Rough figures, taken from calculations and perturbed at random

Q: What does approximate HSE06 hybrid DFT give for a Ti–vacancy defect pair (TiSi–VC) in 4H-SiC?
A: The binding energy (neutral pair from neutral constituents, positive = bound) is 2.2 eV.

Q: What does approximate HSE06 hybrid DFT give for O on N's site next to interstitial H in wurtzite GaN in P63mc?
A: The binding energy (Fermi energy at the valence band edge, positive = bound) is -0.62 eV.